ML estimates for known or invented materials (not simulated directly)

With ML-r2SCAN+rVV10 with HSE06 band edges, we obtain for Fm-3m Au(111) on R-3c LaAlO3(01-12) (remark: this method failed a lab check) an electron injection barrier of 3.1 eV.

With ML-r2SCAN+rVV10 with HSE06 band edges, we obtain for the cubic Ta (100)/tetragonal BiOCl (001) interface (remark: this method failed a lab check) an electron injection barrier of -0.4 eV.

Calculations on the cubic YH2 (111)/rhombohedral CaSnF6 (01-12) interface with ML-r2SCAN+rVV10 with HSE06 band edges (remark: this method failed a lab check) yield an electron injection barrier of 0.5 eV.

Calculations on Pnma PtGe(001) on F-43m BeTe(110) with ML-r2SCAN+rVV10 with HSE06 band edges (remark: this method failed a lab check) yield an electron injection barrier of 1.7 eV.

With ML-r2SCAN+rVV10 with HSE06 band edges, we obtain for the cubic LaTe (100)/hexagonal AlN (10-10) interface (remark: this method failed a lab check) an electron injection barrier of 2.2 eV.

With ML-r2SCAN+rVV10 with HSE06 band edges, we obtain for the orthorhombic Ni3B (011)/cubic BaSe (100) interface (remark: this method failed a lab check) an electron injection barrier of 0.7 eV.

With ML-r2SCAN+rVV10 with HSE06 band edges, we obtain for Im-3m Na(111) on R-3m KTbS2(0001), fit 3 (remark: this method failed a lab check; 4f levels left out) an electron injection barrier of 0.9 eV.

With ML-r2SCAN+rVV10 with HSE06 band edges, we obtain for the tetragonal TiAl (101)/tetragonal Sr2TiO4 (001) interface (remark: this method failed a lab check) an electron injection barrier of -0.1 eV.

With ML-r2SCAN+rVV10 with HSE06 band edges, we obtain for the TiSi2 (001) (Fddd)/tetragonal AgGaS2 (101) interface (remark: this method failed a lab check) an electron injection barrier of 0.8 eV.

Calculations on I4/mcm CuAl2(110) on P63mc AlN(10-10) with ML-r2SCAN+rVV10 with HSE06 band edges (remark: this method failed a lab check) yield an electron injection barrier of 2.6 eV.

With ML-r2SCAN+rVV10 with HSE06 band edges, we obtain for the hexagonal LiPd (0001)/cubic Na2Te (111) interface (remark: this method failed a lab check) an electron injection barrier of 0.6 eV.

Calculations on Pbcn Mo2C(101) on P42/mnm MgF2(100) with ML-r2SCAN+rVV10 with HSE06 band edges (remark: this method failed a lab check) yield an electron injection barrier of 2.4 eV.

With ML-r2SCAN+rVV10 with HSE06 band edges, we obtain for Fm-3m Au(110) on I-42d CuAuTe2(110) (remark: this method failed a lab check) an electron injection barrier of 0.4 eV.

Calculations on the cubic Nb (111)/cubic Y2O3 (110) interface with ML-r2SCAN+rVV10 with HSE06 band edges (remark: this method failed a lab check) yield an electron injection barrier of 1.3 eV.

With ML-r2SCAN+rVV10 with HSE06 band edges, we obtain for the cubic ScNi2 (100)/SiO2 (001) (P4_12_12) interface (remark: this method failed a lab check) an electron injection barrier of 2.4 eV.

Calculations on the tetragonal ZrH2 (101)/tetragonal CuPN2 (110) interface with ML-r2SCAN+rVV10 with HSE06 band edges (remark: this method failed a lab check) yield an electron injection barrier of 2.0 eV.

Calculations on I41md TaAs(001) on P4/nmm NdOCl(001) with ML-r2SCAN+rVV10 with HSE06 band edges (remark: this method failed a lab check; 4f levels left out) yield an electron injection barrier of 1.6 eV.

With ML-r2SCAN+rVV10 with HSE06 band edges, we obtain for the tetragonal Mn3Ga (001)/trigonal BaMg2As2 (0001) interface (remark: this method failed a lab check) an electron injection barrier of 0.2 eV.

With ML-r2SCAN+rVV10 with HSE06 band edges, we obtain for the tetragonal SrNb4O6 (001)/cubic Ge (110) interface, coincidence cell 2 (remark: this method failed a lab check) an electron injection barrier of 0.8 eV.

With ML-r2SCAN+rVV10 with HSE06 band edges, we obtain for the cubic Pt (110)/InSe (0001) (P-6m2) interface (remark: this method failed a lab check) an electron injection barrier of 0.1 eV.

Calculations on Fm-3m ScS(100) on P21/c HfO2(11-1) with ML-r2SCAN+rVV10 with HSE06 band edges (remark: this method failed a lab check) yield an electron injection barrier of 0.8 eV.

With ML-r2SCAN+rVV10 with HSE06 band edges, we obtain for the tetragonal HfSiS (001)/cubic MgSe2 (110) interface (remark: this method failed a lab check) an electron injection barrier of 1.5 eV.

With ML-r2SCAN+rVV10 with HSE06 band edges, we obtain for the orthorhombic TaB (010)/cubic ScNiBi (110) interface (remark: this method failed a lab check) an electron injection barrier of 0.2 eV.

With ML-r2SCAN+rVV10 with HSE06 band edges, we obtain for the tetragonal TiAl3 (001)/tetragonal Cu2ZnSnS4 (100) interface (remark: this method failed a lab check) an electron injection barrier of 0.5 eV.